Machine-learning estimates, not calculations

| compound | space group | case | method | result |
|---|---|---|---|---|
| beta-Ga2O3 | C2/m | Mo_Ga-Zr_Ga complex | ML-predicted HSE06 | binding energy for Mo_Ga(0) + Zr_Ga(+1) → Mo_Ga–Zr_Ga(+1) 0.08 eV |
| HfO2 | Pca21 | extra, interstitial H atom next to a K interstitial | ML-estimated HSE06 | binding energy at E_F = the host's own trapped hole's level -0.05 eV |